{"compound": "Y3NbRu4", "space_group": "P4/mmm", "system": "(112) surface", "method": "ML-r2SCAN", "surface energy per unit area [J/m2]": 1.86}